EuEr₂Te₄ (europium erbium telluride) (No. 62) was studied in ML-DFT-r2SCAN (remark: 4f moments left out), where its logarithmic volume derivative of the magnetic moment equals 0.0. Within ML-DFT-r2SCAN, intermetallic TiCoRhMn (No. 47) is found to have a logarithmic volume derivative of the magnetic moment of 0.6. Within ML-DFT-r2SCAN, SrY6Ni2P2Pd3 (Fm-3m) is found to have a logarithmic volume derivative of the magnetic moment of 2.5. intermetallic TiVWCr (No. 216) was studied in ML-DFT-r2SCAN, where its logarithmic volume derivative of the magnetic moment equals 5.4. intermetallic CoYb₅ (No. 65) was studied in ML-DFT-r2SCAN, where its logarithmic volume derivative of the magnetic moment equals 1.1. Within ML-DFT-r2SCAN, Pd₂VSe₄ (palladium vanadium selenide) (No. 55) is found to have a logarithmic volume derivative of the magnetic moment of 0.8. Within ML-DFT-r2SCAN, Zr₂MnGe₂C (No. 3) is found to have a logarithmic volume derivative of the magnetic moment of 1.3. Co5Ga3 (C2/c) was studied in ML-DFT-r2SCAN, where its logarithmic volume derivative of the magnetic moment equals 0.9. BaMnO₄ (barium manganese oxide) (No. 8) was studied in ML-r2SCAN+U, where its logarithmic volume derivative of the magnetic moment equals 0.2. Within ML-r2SCAN+U, CoMgF₅ (cobalt magnesium fluoride) (No. 12) is found to have a logarithmic volume derivative of the magnetic moment of 0.0. Within ML-DFT-r2SCAN, Sr2Sc2Al16Fe3 (I4/mmm) is found to have a logarithmic volume derivative of the magnetic moment of 2.6. Ca₂Co₃H (calcium cobalt hydride) (No. 166) was studied in ML-DFT-r2SCAN, where its logarithmic volume derivative of the magnetic moment equals 0.7.